Estimated by a model fitted to DFT

surrogate r2SCAN+rVV10 gives BaGeF6 (10-10) covered by ferroelectric orthorhombic HfO2 (100) a work of separation of 0.75 J/m2.

surrogate r2SCAN+rVV10 gives Na3Sb (0001) covered by LaMg2 (100) (remark: this method failed a lab check: work of separation) a work of separation of 0.87 J/m2.

surrogate r2SCAN+rVV10 gives PdHg (110) covered by Ni3Ge (111) a work of separation of 2.68 J/m2.

surrogate r2SCAN+rVV10 gives Ta(110) on W2B(101) (CuAl2 structure) (remark: this method has passed no lab check, and failed one on pairs that react) a work of separation of 5.8 J/m2.

surrogate r2SCAN+rVV10 gives TiH2 (101) covered by PaAs (100) a work of separation of 1.42 J/m2.

surrogate r2SCAN+rVV10 predicts that LaCuOSe (102) covered by V3Si (110) (remark: this method failed a lab check: work of separation) has a work of separation of 2.62 J/m2.

surrogate r2SCAN+rVV10 gives ZrNi3 (0001) covered by Ir (111) a work of separation of 5.46 J/m2.

surrogate r2SCAN+rVV10 predicts that HgCdO2 (010) covered by Au (100) (remark: this method failed a lab check: work of separation) has a work of separation of 1.08 J/m2.

surrogate r2SCAN+rVV10 gives P4/nmm SmSF(001) on I4/mmm Sr2ZnN2(001) a work of separation of 1.03 J/m2.

surrogate r2SCAN+rVV10 predicts that GaP (100) covered by ScPd3 (100) (remark: this method failed a lab check: work of separation) has a work of separation of 3.05 J/m2.

surrogate r2SCAN+rVV10 predicts that Ta2Ni (101) covered by Ti3O (10-10) has a work of separation of 4.14 J/m2.

surrogate r2SCAN+rVV10 gives P6/mmm NbB2(11-20) on Pm-3m ScPt3(111) a work of separation of 4.19 J/m2.